# A fitted model's guesses

With ML-RPBE, we obtain for the (001) surface plane of Zr3Sn3Sb14Ir6Ru2 [P-4m2] a ΔE_N (RPBE) of 0.92 eV. With ML-RPBE, we obtain for the (114) surface of Sr2Pt4As2Sb [I-4m2] a CO adsorption energy (RPBE) of -1.17 eV. Calculations on the (100) surface plane of SrPd3Cu2 [C2/m] with ML-RPBE yield a ΔE_H (RPBE) of -0.47 eV. Calculations on the (101) surface plane of CoRuAl4 [P4/mmm] with ML-DFT (r2SCAN) yield a r2SCAN-calculated hydrogen adsorption energy ΔE_H of -0.75 eV. Calculations on the (110) surface plane of Nb3Al2C [P4132] with an ML model of the study of adsorption in HSE06+D4 (starting from r2SCAN's structures) yield a hydrogen adsorption energy E_ads at the HSE06-D4 level of -1.21 eV. Calculations on the (310) surface plane of Bi2SiTe5 [Cmc21] with an ML model of the study of adsorption in HSE06 (starting from r2SCAN's structures) yield an E_ads of CO (HSE06) of -0.28 eV. With ML-DFT (r2SCAN), we obtain for the (110) surface plane of lanthanum gallate [Pm-3m] a r2SCAN-calculated carbon adsorption energy ΔE_C of 4.42 eV. With ML-RPBE, we obtain for the (21-30) surface plane of KAgTe [P63/mmc] a ΔE_H (RPBE) of 1.21 eV. With an ML model of the study of adsorption in HSE06 (starting from r2SCAN's structures), we obtain for the (20-1) surface plane of Li6GaCo2O9 [C2/m] an E_ads of CO (HSE06) of -0.89 eV. With an ML model of the study of adsorption in HSE06 (starting from r2SCAN's structures), we obtain for the (100) surface plane of Y2NiO4 [Cmce] an E_ads of OH (HSE06) of 0.29 eV. With an ML model of the study of adsorption in HSE06 (starting from r2SCAN's structures), we obtain for the (11-20) surface plane of Bi2TeO2 [R3m] a HSE06 adsorption energy of O of 1.86 eV. Calculations on the (311) surface plane of AlRhSn [F-43m] with ML-RPBE yield a CH3 adsorption energy (RPBE) of 0.68 eV. With ML-DFT (r2SCAN), we obtain for the (100) surface plane of MnMo6Te6 [C2/m] a r2SCAN-calculated oxygen adsorption energy ΔE_O of 1.01 eV. With ML-RPBE, we obtain for the (301) surface of Mo5Fe3 [I4/mcm] a ΔE_S (RPBE) of -2.75 eV. With ML-RPBE, we obtain for the (21-31) surface plane of CsZrTiTaC2S2 [R3m] an OH adsorption energy (RPBE) of -1.24 eV. With ML-RPBE, we obtain for the (102) surface plane of K2BeZn2Se6 [P21] a ΔE_C (RPBE) of 4.24 eV.